Properties predicted by machine learning:

Within ML-r²SCAN, a-Zr$_{15}$Si$_{25}$B$_{60}$ (at.%) (remark: a learned potential made the glass) is found to have a per-atom formation energy of -0.09 eV atom⁻¹.
amorphous Y40Hf24Al19Si17 oxide was studied in ML-r2SCAN+rVV10 (remark: a learned potential made the glass), where its Young's modulus equals 118 GPa.
V$_{In}$ in InS (space group C2/m) (in the growth environment that most promotes this defect) was studied in ML-r2SCAN+rVV10 with HSE06 band edges (remark: further charges may be stable), where its defect formation energy at mid-gap equals 2.49 eV.
K2Al2Sb2O9 (space group P-3c1) was studied in ML-HSE06, where its high-frequency dielectric constant equals 2.83.
a TaN (10-10) (P-6m2)/CdZn$_2$As$_2$ (0001) (P-3m1) Schottky contact was studied in ML-r2SCAN+rVV10 with HSE06 band edges (remark: this method failed a lab check), where its n-type barrier height equals 0.57 eV.
the TaC (100)/1L PdSe$_2$ junction was studied in ML-r2SCAN+rVV10 with HSE06 band edges (remark: this method failed a lab check), where its n-type barrier height equals 0.77 eV.
Within ML-r²SCAN, NaSi2N3 (space group Cmc21) is found to have a conduction-band effective mass of 0.47 m_e.
the orthorhombic perovskite-type NaTaO$_3$ (001)/Ag (111) interface was studied in ML-r2SCAN+rVV10 with HSE06 band edges, where its n-type barrier height equals 0.27 eV.